Task: estimate the ML-r2SCAN+rVV10 result for neutral Va$_{S}$ in HfS$_{3}$ [P2$_{1}$/m] (μ_S at the S-rich limit).
Answer: defect formation energy 0.7 eV

Q: What does ML-r2SCAN give for RbNbO$_{3}$ [Amm2]?
A: The mean electron mass is 0.7 electron masses.

Q: What does ML-r2SCAN+rVV10 with HSE06 band edges give for a film of Al (001) on ZnTiO$_{3}$ (10−14)?
A: The electron barrier is 0.8 eV.

Task: estimate the ML-r2SCAN with HSE06 band edges result for the TaRu–Si (111) interface, with Se segregated at the interface (remark: this method failed a lab check).
Answer: electron barrier 0.4 eV

Task: estimate the ML-r2SCAN+D3 result for a-As$_{0.16}$Se$_{0.84}$ (remark: a learned potential made the glass).
Answer: formation energy 0.1 eV/atom

Task: estimate the ML-HSE06 result for CsYTe$_{4}$ [P4/nbm].
Answer: estimated band gap 0.7 eV

Q: What does ML-r2SCAN give for K3Sc(BO3)2 [Pnnm]?
A: The electronic permittivity is 2.8.

Task: estimate the ML-r2SCAN result for a-Si$_{0.59}$Sc$_{0.31}$Ta$_{0.1}$O$_{1.895}$ (remark: a learned potential made the glass).
Answer: estimated gap with tail states 4.2 eV

Task: estimate the ML-r2SCAN result for Lu and Ge on each other's sites in LuNiGe3 [Cmmm] (charge: 0).
Answer: energy to exchange two nearby atoms 3.1 eV

Q: What does ML-r2SCAN give for ZrTi$_{2}$In [P4/mmm]?
A: The bulk modulus is 99 GPa.

Q: What does ML-r2SCAN+rVV10 give for BaLa$_{4}$As$_{4}$S [I4/mmm]?
A: The bulk modulus is 65 GPa.

Q: What does ML-r2SCAN give for Sc$_{7}$TaGe$_{7}$Os$_{7}$ [P3]?
A: The shear modulus is 90 GPa.